Surrogate-model predictions

formula, theory, work of separation [J/m²]
trigonal SiO2(01-11)/RuSi(100) stack, ML-predicted r2SCAN+rVV10, 1.71
ZrTe3(10-1)/Ag2F(10-10) stack, ML-predicted r2SCAN+rVV10, 0.84